formula	theory	remark	work of separation [J m-2]
Tl(0001) on Sc-ended ScB2(11−21) (aluminium diboride structure)	ML-r2SCAN+rVV10	this method failed a lab check	1.34